{"formula": "monoclinic Ra2Hf3O8", "sg": "C2/m", "xc": "ML-r²SCAN", "remark": "without LO-TO splitting", "ω_max(Γ) [cm⁻¹]": 660}
{"formula": "ZnO(10-10) with an IrGa overlayer", "xc": "ML-r²SCAN", "γ_int [J/m^2]": 0.9}